| crystal | symmetry | system | method | remark | result |
|---|---|---|---|---|---|
| Ta(110)–fluorite-type PbF2(110) interface | - | - | ML-r2SCAN+rVV10 | this method failed a lab check | work of interfacial separation per unit area 1.76 J/m^2 |
| MgAg(100) (Pm-3m) deposited on PbS(100) (Fm-3m) | - | - | ML-r2SCAN+rVV10 with HSE06 band edges | this method failed a lab check | Schottky barrier Φn -0.29 eV |
| tetragonal LaAg2BiO2S2 | P4mm | - | ML-DFT-r2SCAN | - | effective mass of holes 1.25 mₑ |
| Ta2O5-MgO glass (molar ratio 75.4:24.6) | - | - | an ML model of a learned potential | - | mass density 6.09 g/cc |
| Os(0001)–fluorite-type NiSi2(110) interface | - | - | ML-r2SCAN+rVV10 | this method failed a lab check | work of interfacial separation per unit area 4.37 J/m^2 |
| CsScO2 | P21/m | - | ML-r2SCAN+rVV10 | - | estimated energy gap 3.64 eV |
| Hf4CuSi4 on CdSe(0001) | - | - | ML-DFT-r2SCAN | - | specific interfacial energy -0.03 J/m^2 |
| Hf0.93In0.07O1.22N0.5 glass | - | - | ML-r2SCAN+rVV10 | a learned potential made the glass | mass density 9.73 g/cc |
| Bi12GeO20 | I23 | interstitial H | an ML model of the study of a defect (r2SCAN, against HSE06's band edges) | further charges may be stable | defect formation enthalpy at mid-gap EF under the growth conditions most favourable to the defect 0.27 eV |
| cubic ZrOSe | P213 | - | ML-DFT-r2SCAN | - | isotope-pure κph at T = 300 K, averaged over directions (BTE, r2SCAN) 8.5 W m⁻¹ K⁻¹ |
| In2Ge3Ru4O16 | C2 | - | ML-DFT-r2SCAN | - | estimated energy gap 0.04 eV |
| HfB2(0001) (P6/mmm)/ZrSiO4(100) (I41/amd) stack | - | - | ML-r2SCAN+rVV10 | this method failed a lab check | interface separation energy 2.19 J/m^2 |
| orthorhombic RbCdAuSe2 | Cmme | - | ML-r2SCAN+rVV10 | - | conduction-band effective mass 0.37 mₑ |
| triclinic C12H8MnN2Se3Sn | P-1 | - | ML-r2SCAN+rVV10 | - | conduction-band effective mass 4.0 mₑ |
| tetragonal Pt2AgAu(111) slab | P4mm | - | ML-DFT-r2SCAN | - | WF 5.20 eV |
| orthorhombic V6Fe5Ni | Immm | neutral vanadium monovacancy (v_V), under vanadium-rich conditions | ML-DFT-r2SCAN | - | ΔEf 2.05 eV |
| trigonal LiY3Ag2Se5S | P3m1 | neutral Se monovacancy (V_Se), under selenium-rich conditions | ML-r2SCAN+rVV10 | - | ΔEf 2.78 eV |
| ZnB12C2 | Imma | P on C's site | ML-r2SCAN with HSE06 band edges | further charges may be stable | (+1/0) defect level above the top of the valence band 1.31 eV |
| BiCrOS2 | Pnma | (001) surface | ML-DFT-r2SCAN | - | E_vac − E_VBM 4.97 eV |
| monolayer BiOI on NbSe2 | - | - | ML-r2SCAN+rVV10 | - | rigid work of separation 0.24 J/m^2 |
| orthorhombic LaIrSn2 | Immm | - | ML-DFT-r2SCAN | - | electron-phonon resistivity at 300 K 51 μΩ-cm |
| Pt3Sn(111)–Ga-terminated 211 MAX-type Ti2GaC(0001) interface | - | - | ML-r2SCAN+rVV10 | this method failed a lab check | work of interfacial separation per unit area 3.19 J/m^2 |
| Pd(111)–rock salt-type ZrC(110) interface | - | - | ML-r2SCAN+rVV10 | this method failed a lab check | work of interfacial separation per unit area 4.42 J/m^2 |
| interface between amorphous La0.7Hf0.3SN0.43 and 4H-SiC | - | - | ML-r2SCAN with hybrid band edges | a learned potential made the glass; this method failed a lab check | ΔEc (La0.7Hf0.3S1N0.43 relative to 4H-SiC) -0.08 eV |
| trigonal SrLaIrO6(0001) slab | P-31c | - | ML-r2SCAN+rVV10 | - | specific surface energy 0.69 J/m^2 |
| Al0.5Ga0.5Sb/AlAs0.25Sb0.75 on In0.77Ga0.23P(001) | - | - | ML-HSE06 with spin–orbit coupling | this method failed a lab check | ΔEc (AlAs0.25Sb0.75 relative to Al0.5Ga0.5Sb) -0.08 eV |
| orthorhombic Hf4B3C2 | Cmcm | - | ML-r2SCAN+rVV10 | - | formation energy from the elements -1.03 eV/atom |
| monoclinic BaCaPt2F12 | Cm | - | ML-DFT-r2SCAN | - | formation energy from the elements -2.60 eV/atom |
| triclinic C20H15N3O | P-1 | - | ML-r2SCAN, quasi-harmonic to first order | - | average linear CTE at 300 K (r2SCAN) 21.0 ×10⁻⁶ K⁻¹ |
| monoclinic Ba4Sn2O(11-1) slab | P21/m | - | ML-DFT-r2SCAN | - | specific surface energy 0.43 J/m^2 |
| ZnPdF6(01-12) (R-3)/IrF3(01-12) (R-3c) | - | - | ML-r2SCAN+rVV10 with HSE06 band edges | - | ΔEv (ZnPdF6 relative to IrF3) -2.38 eV |
| monolayer Bi2Te3 on a ZrSiS electrode | - | - | ML-r2SCAN+rVV10 with HSE06 band edges | this method failed a lab check | Schottky barrier Φn -0.26 eV |